These calculated values have been blurred a little, so none is exact

{"formula": "ZrSiO4", "sg": "I41/amd", "case": "defect pair of substitutional fluorine on the oxygen site and substitutional nitrogen on the oxygen site (F_O–N_O)", "xc": "approximate DFT-HSE06", "remark": "the host may rearrange around F_O–N_O(-2)", "transition level ε(0/-2) measured from the VBM [eV]": 5.65}
{"formula": "monoclinic ZrO2", "case": "substitutional strontium on the zirconium site (Sr_Zr)", "xc": "approximate DFT-HSE06", "remark": "the host may rearrange around Sr_Zr(0)", "transition level ε(0/-2) measured from the VBM [eV]": 1.47}
{"formula": "ordered Hf0.5Zr0.5O2", "sg": "Pc", "case": "defect pair of substitutional aluminum on the hafnium site and an oxygen monovacancy (Al_Hf–V_O), ordered alloy phase", "xc": "approximate DFT-HSE06", "transition level ε(+2/+1) measured from the VBM [eV]": 0.95}
{"formula": "Ge", "case": "defect pair of sulfur at a substitutional site and the oxygen interstitial (S_Ge–O_i)", "xc": "approximate DFT-HSE06", "transition level ε(+1/0) measured from the VBM [eV]": 0.02}